| crystal | space group | method | remark | result |
|---|---|---|---|---|
| Sc2Pt2AlBi | No. 122 | ML-r²SCAN | without LO-TO splitting | top zone-centre optical mode 320 1/cm |
| glassy Hf–B–Si–O–N (14.2 at.% Hf, 13.5 at.% B, 9.7 at.% Si, 51.3 at.% O and 11.3 at.% N) | - | ML-r²SCAN+rVV10 | a learned potential made the glass | dens. 5.28 g/cm^3 |
| CaTiO3 (001) (Pnma) grown on Y2O3 (110) (Ia-3) | - | ML-r²SCAN+rVV10 with HSE06 band edges | - | valence band discontinuity ΔE_v (positive if higher in CaTiO3) -0.23 eV |
| β-Al0.5In0.5GaO3/β-(Al0.75Ga0.25)2O3 interface, pseudomorphic on β-In0.5Ga1.5O3(001) | - | an ML model of a dielectric-dependent hybrid+SOC | this method failed a lab check | conduction band discontinuity ΔE_c (positive if higher in β-Al1.5Ga0.5O3) 1.03 eV |